Machine-learning estimates, not calculations

monoclinic ZrO₂ (space group P2₁/c), In–Y defect pair (In_Zr–Y_Zr) by estimated HSE06 hybrid DFT -> association energy ((In_Zr–Y_Zr)⁰ from In_Zr⁰ + Y_Zr⁰, energy cost of separating the pair) 1.16 eV
zinc-blende SiGe, Al–Sb defect pair (Al_Ge–Sb_Ge), an ordered alloy by ML-HSE06 hybrid DFT -> association energy ((Al_Ge–Sb_Ge)⁰ from Al_Ge⁻ + Sb_Ge⁺, energy cost of separating the pair) 0.31 eV
HfSiO4 (space group I41/amd), Ag on Si's site next to Sr on Si's site by ML-HSE06 hybrid DFT -> association energy ((Ag_Si–Sr_Si)⁺ from Ag_Si⁰ + Sr_Si⁺, energy cost of separating the pair) 1.15 eV
Si, pair made of the Fe interstitial and the vanadium interstitial by estimated HSE06 hybrid DFT -> association energy ((Feᵢ–vanadiumᵢ)⁺ from Feᵢ⁰ + vanadiumᵢ⁺, energy cost of separating the pair) 0.66 eV
low quartz (SiO₂), Na–F defect pair (Na_Si–Fᵢ) by ML-HSE06 hybrid DFT -> association energy (neutral defects, energy cost of separating the pair) 2.49 eV
monoclinic HfO₂, Lu–Sn defect pair (Lu_Hf–Sn_Hf) by ML-HSE06 hybrid DFT -> association energy (neutral defects, energy cost of separating the pair) 0.15 eV
θ-Al2O3 (space group C2/m), vacancy of Al next to interstitial K by surrogate HSE06 hybrid DFT -> association energy ((V_Al–Kᵢ)⁻ from V_Al²⁻ + Kᵢ⁺, energy cost of separating the pair) 2.63 eV
InGaZnO4 (space group P2/m), Ge on In's site next to Si on Ga's site, an ordered alloy by estimated HSE06 hybrid DFT -> association energy (neutral defects, energy cost of separating the pair) -0.28 eV
4H-SiC (space group P6₃mc), F–Na defect pair (F_C–Naᵢ) by ML-predicted HSE06 hybrid DFT -> association energy ((F_C–Naᵢ)³⁺ from F_C²⁺ + Naᵢ⁺, energy cost of separating the pair) -0.34 eV
CdTe, Mo–F defect pair (Mo_Cd–Fᵢ) by ML-HSE06 hybrid DFT -> association energy (neutral defects, energy cost of separating the pair) 0.99 eV
GaN, Cu–Ga defect pair (Cu_Ga–Ga_N) by ML-HSE06 hybrid DFT -> association energy (E_F at midgap, energy cost of separating the pair) 3.28 eV
GaAs, O–Re defect pair (O_As–Re_Ga) by ML-HSE06 hybrid DFT -> association energy ((O_As–Re_Ga)⁺ from O_As⁺ + Re_Ga⁰, energy cost of separating the pair) 0.71 eV
tetragonal SnO, As–Si defect pair (As_O–Si_Sn) by surrogate HSE06 hybrid DFT -> association energy ((As_O–Si_Sn)⁻ from As_O⁻ + Si_Sn⁰, energy cost of separating the pair) 0.3 eV
HfZrO₄ (space group Pc), Ag–Ge defect pair (Ag_Hf–Ge_Zr), an ordered alloy by ML-estimated HSE06 hybrid DFT -> association energy (E_F at midgap, energy cost of separating the pair) 0.42 eV
Cu2O (space group Pn-3m), P on O's site next to Zn on Cu's site by ML-HSE06 hybrid DFT -> association energy (neutral defects, energy cost of separating the pair) 1.99 eV
Ge, Cl–Mg defect pair (Cl_Ge–Mg_Ge) by ML-estimated HSE06 hybrid DFT -> association energy (E_F at midgap, energy cost of separating the pair) 2.28 eV
AlN, Mo–Zr defect pair (Mo_Al–Zr_Al) by surrogate HSE06 hybrid DFT -> association energy ((Mo_Al–Zr_Al)²⁻ from Mo_Al⁻ + Zr_Al⁻, energy cost of separating the pair) 1.19 eV
BN (space group F4̄3m), Be–F defect pair (Be_B–F_N) by estimated HSE06 hybrid DFT -> association energy (E_F at the VBM, energy cost of separating the pair) 2.45 eV
bixbyite Y₂O₃, C–Zr defect pair (C_Y–Zr_Y) by estimated HSE06 hybrid DFT -> association energy (neutral defects, energy cost of separating the pair) 2.33 eV
beta-Ga₂O₃, Mn–Si defect pair (Mn_Ga–Si_Ga) by estimated HSE06 hybrid DFT -> association energy ((Mn_Ga–Si_Ga)⁰ from Mn_Ga⁻ + Si_Ga⁺, energy cost of separating the pair) 0.44 eV
antiferrodistortive SrTiO₃, Be–Ta defect pair (Be_Sr–Ta_Ti) by estimated HSE06 hybrid DFT -> association energy ((Be_Sr–Ta_Ti)⁺ from Be_Sr⁰ + Ta_Ti⁺, energy cost of separating the pair) 0.05 eV
rutile GeO₂, Hf–Mg defect pair (Hf_Ge–Mg_Ge) by ML-predicted HSE06 hybrid DFT -> association energy ((Hf_Ge–Mg_Ge)²⁻ from Hf_Ge⁰ + Mg_Ge²⁻, energy cost of separating the pair) 0.16 eV
MgO, Se–vacancy defect pair (Se_O–V_Mg) by surrogate HSE06 hybrid DFT -> association energy ((Se_O–V_Mg)²⁻ from Se_O⁰ + V_Mg²⁻, energy cost of separating the pair) 1 eV
rutile SnO2 (space group P42/mnm), C on O's site next to interstitial Na by estimated HSE06 hybrid DFT -> association energy ((C_O–Naᵢ)⁵⁺ from C_O⁴⁺ + Naᵢ⁺, energy cost of separating the pair) -1.2 eV